Machine-learning estimates, not calculations

At the ML-predicted r2SCAN+rVV10 level, the CdF2(111)–Ni(001) interface (remark: this method failed a lab check: a work of adhesion's change between two substrates) shows an interfacial work of separation of 1.05 J m⁻².

At the ML-predicted r2SCAN+rVV10 level, the Si3N4(0001) (P63/m)/K2Se3(110) (Cmc21) interface shows an interfacial work of separation of 1.14 J m⁻².

According to ML-predicted r2SCAN+rVV10, Cd(0001) on HfO2(111) (baddeleyite structure) (remark: this method failed a lab check: a work of adhesion's change between two substrates) has an interfacial work of separation of 0.48 J m⁻².

According to ML-predicted r2SCAN+rVV10, the As(0001) (R-3m)/Sb(01-15) (R-3m) interface has an interfacial work of separation of 0.3 J m⁻².